Neural-network predictions for real and hypothetical materials:

ML-r²SCAN+rVV10 run on Pd(001)/anti-CdI2-structured Ta2C(01−11) interface (remark: this method failed a lab check) finished: reversible work per unit area to separate the interface into two free surfaces = 4.6 J/m^2
ML-r²SCAN+rVV10 run on NiAl(110)/rock salt-structured ZrC(110) interface (remark: this method failed a lab check) finished: reversible work per unit area to separate the interface into two free surfaces = 3.6 J/m^2
ML-r²SCAN+rVV10 run on Nb(110)/Ta-terminated CuAl2-structured Ta2B(001) interface (remark: this method failed a lab check) finished: reversible work per unit area to separate the interface into two free surfaces = 4.7 J/m^2
ML-r²SCAN+rVV10 run on K(110)/TiO2(110) (rutile type) interface (remark: this method failed a lab check) finished: reversible work per unit area to separate the interface into two free surfaces = 1.5 J/m^2
ML-r²SCAN+rVV10 run on Ag(001)/rock salt-structured NaCl(110) interface (remark: this method failed a lab check) finished: reversible work per unit area to separate the interface into two free surfaces = 0.5 J/m^2
ML-r²SCAN+rVV10 run on TiAl(101)/B-terminated aluminium diboride-structured VB2(0001) interface (remark: this method failed a lab check) finished: reversible work per unit area to separate the interface into two free surfaces = 4.8 J/m^2
ML-r²SCAN+rVV10 run on Al(111)/bixbyite-structured Sc2O3(110) interface (remark: this method failed a lab check) finished: reversible work per unit area to separate the interface into two free surfaces = 1.1 J/m^2
ML-r²SCAN+rVV10 run on Ni(001)/W5Si3-structured W5Si3(101) interface (remark: this method failed a lab check) finished: reversible work per unit area to separate the interface into two free surfaces = 4.7 J/m^2
ML-r²SCAN+rVV10 run on CuZn(110)/zircon-structured ZrSiO4(101) interface (remark: this method failed a lab check) finished: reversible work per unit area to separate the interface into two free surfaces = 1.1 J/m^2
ML-r²SCAN+rVV10 run on Tl(0001)/rutile-structured IrO2(101) interface (remark: this method failed a lab check) finished: reversible work per unit area to separate the interface into two free surfaces = 1.6 J/m^2
ML-r²SCAN+rVV10 run on Ir(001)/anti-CdI2-structured Ta2C(01−12) interface (remark: this method failed a lab check) finished: reversible work per unit area to separate the interface into two free surfaces = 5.3 J/m^2
ML-r²SCAN+rVV10 run on K(110) on V2C(110) (ζ-Fe2N structure) (remark: this method failed a lab check) finished: reversible work per unit area to separate the interface into two free surfaces = 1.1 J/m^2
ML-r²SCAN+rVV10 run on Cu3Au(111) on WO2(111) (tugarinovite structure) (remark: this method failed a lab check) finished: reversible work per unit area to separate the interface into two free surfaces = 1.5 J/m^2
ML-r²SCAN+rVV10 run on Rh(111)/pseudobrookite-structured Ta3N5(011) interface (remark: this method failed a lab check) finished: reversible work per unit area to separate the interface into two free surfaces = 2.2 J/m^2
ML-r²SCAN+rVV10 run on Pt(001)/litharge-structured SnO(001) interface (remark: this method failed a lab check) finished: reversible work per unit area to separate the interface into two free surfaces = 2.6 J/m^2
ML-r²SCAN+rVV10 run on CuPd(110)/rock salt-structured TiN(110) interface (remark: this method failed a lab check) finished: reversible work per unit area to separate the interface into two free surfaces = 3.2 J/m^2
ML-r²SCAN+rVV10 run on Os(0001)/valentinite-structured Sb2O3(100) interface (remark: this method failed a lab check) finished: reversible work per unit area to separate the interface into two free surfaces = 0.9 J/m^2
ML-r²SCAN+rVV10 run on Pt(111)/SiO2(0001) (quartz type) interface (remark: this method failed a lab check) finished: reversible work per unit area to separate the interface into two free surfaces = 0.4 J/m^2
ML-r²SCAN+rVV10 run on Al3Sc(111)/Co2Si-structured Ni2Si(210) interface (remark: this method failed a lab check) finished: reversible work per unit area to separate the interface into two free surfaces = 3.1 J/m^2
ML-r²SCAN+rVV10 run on Pd(001) on YPO4(100) (zircon structure) (remark: this method failed a lab check) finished: reversible work per unit area to separate the interface into two free surfaces = 0.9 J/m^2
ML-r²SCAN+rVV10 run on RuAl(110)/delafossite-structured PtCoO2(01−12) interface (remark: this method failed a lab check) finished: reversible work per unit area to separate the interface into two free surfaces = 2.9 J/m^2
ML-r²SCAN+rVV10 run on Ta(110)/rock salt-structured CaO(110) interface (remark: this method failed a lab check) finished: reversible work per unit area to separate the interface into two free surfaces = 2.1 J/m^2
ML-r²SCAN+rVV10 run on Sr(111)/CuAl2-structured Ni2B(101) interface (remark: this method failed a lab check) finished: reversible work per unit area to separate the interface into two free surfaces = 2.5 J/m^2
ML-r²SCAN+rVV10 run on NiAl(110)/Sn-terminated 211 MAX-structured Ti2SnC(0001) interface (remark: this method failed a lab check) finished: reversible work per unit area to separate the interface into two free surfaces = 2.1 J/m^2